Rough figures, taken from calculations and perturbed at random.

Within the approximate HSE approximation, the binding energy (positive if they attract) (between neutral defects) for an arsenic–indium divacancy (v_As–v_In) in CuAu-type In0.5Ga0.5As (chemically ordered alloy) (remark: v_In can rearrange into a lower defect) takes the value 2.04 eV.
Within approximate r2SCAN+rVV10 with HSE06 band edges, the electron barrier from the lower sheet into the upper for a GeSe/PtSe2 heterobilayer comes to 0.63 eV.
When tetragonal KN3(112)/TiO2(112) [I41/amd] is treated with approximate r2SCAN+rVV10 with HSE06 band edges, the valence offset (film less substrate) is about 0.94 eV.
If approximate r²SCAN is used for diffusion of the Y_Hf-v_Hf complex in monoclinic HfO2 (charge state -5) (remark: The guest and the vacancy have formal charges of one sign, so they may repel, and be kept together only by the definition), the resulting top of the highest hop in which the guest moves is about 2.18 eV.
Using approximate HSE, we find that the binding energy (positive if they attract) (between neutral defects) for an aluminum–phosphorus defect pair (Al_Zn–P_Te) in ZnTe is 3.30 eV.
For a system consisting of interstitial titanium (Ti_i) diffusion in bixbyite Sc2O3 (charge state +4) (remark: r2SCAN's barrier changed by -0.44 eV from the smaller supercell to the larger, so it may not be converged in the cell's size; In r2SCAN a form with the displaced host atom further from the guest, or the host further rearranged, lies up to 0.1 eV below the lowest compact form), the approximate HSE migration barrier (in all three dimensions) is about 1.5 eV.
For MgSe/In0.4375Al0.0625Ga0.5As on GaAs0.4375Sb0.5625(110), we find the approximate HSE06 with spin–orbit coupling hole barrier from the first layer into the second to be about -1.90 eV.
If you need the lowest energy found relative to the nearest pair (charge +2, 4.71 Å apart) for an arsenic–arsenic defect pair (As_Ge–As_Ge) in Ge, approximate r²SCAN gives -0.3 eV.
We consider In0.625Ga0.375As0.75Sb0.25/GaAs0.0625Sb0.9375 on InAs(001), for which the approximate HSE06 with spin–orbit coupling hole barrier from the first layer into the second is about -0.29 eV.
With exchange and correlation described by approximate HSE, the binding energy (positive if they attract) (Fermi level at the conduction band's bottom) for C on O's site next to interstitial F in bixbyite In2O3 (Ia-3) (remark: C_O–F_i(+2) can rearrange into a lower defect; F_i can rearrange into a lower defect) is 0.8 eV.
The work of separation that approximate r2SCAN+rVV10 assigns to the CoAl(110)/HfO2(101) (tetragonal zirconia type) interface (remark: this method failed a lab check: a work of adhesion's change between two substrates) is 1.13 J/m².
The approximate HSE prediction for the segregation energy (from the interior of Si) of the Si-on-Si0.75Ge0.25(001) heterojunction with Al incorporated on an interfacial Ge or Si lattice site (1.66 x 10^14 cm^-2) (remark: the alloy is an ordered stand-in) is -0.21 eV.
In this work, the metastable transition level above valence band (+4/+3) for As on N's site next to Be on Ga's site in wurtzite GaN (P63mc) (remark: As_N–Be_Ga(+4) can rearrange into a lower defect; As_N–Be_Ga(+4) has rearranged away from the named sites; As_N–Be_Ga(+4) may not be converged; As_N–Be_Ga can rearrange into a lower defect) at the approximate HSE level is 0.75 eV.
For interstitial titanium (Ti_i) diffusion in β-Ga2O3 (charge state +2) (remark: In r2SCAN a form with the displaced host atom further from the guest, or the host further rearranged, lies up to 0.2 eV below the lowest compact form; In r2SCAN, at the highest saddle, a mostly filled level lies 0.21 eV above the host's conduction edge, so with that method's gap the defect may not hold this charge there; The program warned of excitonic_instability at the lowest form or on the highest hop, so an electronic state may not be the lowest; At the highest saddle the closed shell isn't the lowest electronic state), we find the approximate r²SCAN upper bound on the migration barrier (within the (1 0 0) plane) to be about 1.64 eV.
Approximate r2SCAN+rVV10 with HSE06 band edges predicts the hole barrier from the lower sheet into the upper for GaS on WSi2N4 (remark: this method failed a lab check: barrier for holes) to be about 0.98 eV.
The approximate r2SCAN+rVV10 with HSE06 band edges result for the electron barrier of I4/mcm W2B(001) on R-3 La4Ti3O12(10-14) (remark: this method failed a lab check: a barrier's change between two metals on one substrate) is 1.49 eV.
